Surrogate-model predictions

We ran ML-estimated hybrid DFT (HSE06) on a boron–silicon defect pair (B(Zr)–Si(O)) in ZrHfO₄ in No. 7 (modeled as an ordered alloy) and found that its binding energy (energy cost of separating the pair) for B(Zr)[-] + Si(O)[0] → (B(Zr)–Si(O))[-] is 2.35 eV.
When a rhenium–vacancy defect pair (Re(Ga)–Vac(O)) in monoclinic Ga₂O₃ is calculated with estimated hybrid DFT (HSE06), the binding energy (energy cost of separating the pair) for neutral defects is 0.41 eV.
When a carbon–fluorine defect pair (Cᵢ–Fᵢ) in romarchite (SnO) is calculated with ML-estimated hybrid DFT (HSE06), the binding energy (energy cost of separating the pair) for neutral defects is 1.27 eV.
We ran ML-hybrid DFT (HSE06) on Ti on Sn's site next to a vacancy of O in rutile SnO2 in P42/mnm and found that its binding energy (energy cost of separating the pair) for Ti(Sn)[0] + Vac(O)[+] → (Ti(Sn)–Vac(O))[+] is 0.26 eV.
We ran ML-estimated hybrid DFT (HSE06) on a magnesium–sodium defect pair (Mg(Si)–Na(Si)) in β-Si₃N₄ in No. 176 and found that its binding energy (energy cost of separating the pair) for Mg(Si)[0] + Na(Si)[0] → (Mg(Si)–Na(Si))[0] is 1.97 eV.
When a scandium–beryllium defect pair (Sc(B)–Beᵢ) in zinc-blende BN is calculated with ML-hybrid DFT (HSE06), the binding energy (energy cost of separating the pair) for neutral defects is 0.91 eV.
We ran surrogate hybrid DFT (HSE06) on a bromine–antimony defect pair (Br(Si)–Sb(C)) in zinc-blende SiC and found that its binding energy (energy cost of separating the pair) for Br(Si)[+] + Sb(C)[+] → (Br(Si)–Sb(C))[2+] is 0.21 eV.
When a chlorine–potassium defect pair (Cl(O)–K(Be)) in wurtzite BeO in No. 186 is calculated with ML-estimated hybrid DFT (HSE06), the binding energy (energy cost of separating the pair) for Cl(O)[+] + K(Be)[0] → (Cl(O)–K(Be))[+] is 1.52 eV.